Estimated by a model fitted to DFT

- zincblende gallium antimonide, Ga on the Sb site paired with Hf on the Ga site: estimated hybrid DFT (HSE06) Eb (> 0 is attractive) for (Ga_Sb–Hf_Ga)^{1-} formed from Ga_Sb^{2-} + Hf_Ga^{1+} 0.77 eV
- h-boron nitride, Si on the B site paired with Ti on the B site: surrogate hybrid DFT (HSE06) Eb (> 0 is attractive) for (Si_B–Ti_B)^{2+} formed from Si_B^{1+} + Ti_B^{1+} -0.61 eV
- theta-alumina, Sc on the Al site paired with the Al vacancy: ML-estimated hybrid DFT (HSE06) Eb (> 0 is attractive) for Fermi energy at the conduction band edge 0.19 eV
- diamond (carbon), substitutional Se paired with an interstitial O atom: ML-predicted hybrid DFT (HSE06) Eb (> 0 is attractive) for Fermi energy at mid-gap 2.72 eV
- diamond cubic silicon (Fd-3m), substitutional B paired with an interstitial Cl atom: estimated hybrid DFT (HSE06) Eb (> 0 is attractive) for neutral defects 1.84 eV
- 2H-WSe2 (P63/mmc), Ta on W's site next to interstitial Ni: estimated hybrid DFT (HSE06) Eb (> 0 is attractive) for Fermi energy at mid-gap 0.49 eV
- diamond-cubic Ge (Fd-3m), Bi on Ge's site next to Zn on Ge's site: surrogate hybrid DFT (HSE06) Eb (> 0 is attractive) for (Bi_Ge–Zn_Ge)^{1-} formed from Bi_Ge^{1+} + Zn_Ge^{2-} 0.8 eV
- HZO (Pc), Na on the Hf site paired with the Zr vacancy, chemically ordered alloy: ML-hybrid DFT (HSE06) Eb (> 0 is attractive) for (Na_Hf–V_Zr)^{5-} formed from Na_Hf^{3-} + V_Zr^{2-} -0.03 eV